4H SiC(11-20) on a rock-salt MgO(100) substrate by ML-r²SCAN+rVV10 with HSE06 band edges → CBO (SiC relative to MgO) -0.78 eV